Calculated results with some random noise added

bixbyite Sc2O3, F–Zr defect pair (FO–ZrSc); approximate HSE06; complex binding energy (F_{O}⁺¹ + Zr_{Sc}⁻¹ ⇌ (F_{O}-Zr_{Sc})⁰, positive = bound): 0.04 eV